Task: estimate the ML-DFT-r2SCAN result for Zn3Ta in contact with Al2O3 (remark: a learned potential made the glass).
Answer: ideal work of separation with unrelaxed surfaces 0.92 J m⁻²

Task: estimate the ML-DFT-r2SCAN result for Bi3Y in contact with SiO2 (remark: a learned potential made the glass).
Answer: ideal work of separation with unrelaxed surfaces 0.27 J m⁻²

Q: What does ML-DFT-r2SCAN give for crystalline V3NbC4 in contact with HfO2 (remark: a learned potential made the glass)?
A: The ideal work of separation with unrelaxed surfaces is 1.29 J m⁻².

Task: estimate the ML-DFT-r2SCAN result for largely disordered SrZr on amorphous HfSiO4 (remark: a learned potential made the glass).
Answer: ideal work of separation with unrelaxed surfaces 3.07 J m⁻²

Task: estimate the ML-DFT-r2SCAN result for crystalline Ir3Mo in contact with HfSiO4 (remark: a learned potential made the glass).
Answer: ideal work of separation with unrelaxed surfaces 1.38 J m⁻²

Q: What does ML-DFT-r2SCAN give for Lu3Cu on amorphous HfO2 (remark: a learned potential made the glass)?
A: The ideal work of separation with unrelaxed surfaces is 4.06 J m⁻².

Task: estimate the ML-DFT-r2SCAN result for LaTa in contact with HfO2, with 2 O/nm² at the interface (remark: a learned potential made the glass).
Answer: ideal work of separation with unrelaxed surfaces 3.19 J m⁻²

Q: What does ML-DFT-r2SCAN give for W3Lu on amorphous Al2O3 (remark: a learned potential made the glass)?
A: The ideal work of separation with unrelaxed surfaces is 3.08 J m⁻².

Task: estimate the ML-DFT-r2SCAN result for OsBi in contact with HfO2 (remark: a learned potential made the glass).
Answer: ideal work of separation with unrelaxed surfaces 0.13 J m⁻²

Task: estimate the ML-DFT-r2SCAN result for crystalline Al3Ta in contact with ZrO2 (remark: a learned potential made the glass).
Answer: ideal work of separation with unrelaxed surfaces 2.33 J m⁻²

Q: What does ML-DFT-r2SCAN give for crystalline Mo3HfN4 on amorphous HfSiO4 (remark: a learned potential made the glass)?
A: The ideal work of separation with unrelaxed surfaces is 1.41 J m⁻².

Task: estimate the ML-DFT-r2SCAN result for RuY in contact with SiO2 (remark: a learned potential made the glass).
Answer: ideal work of separation with unrelaxed surfaces 2.14 J m⁻²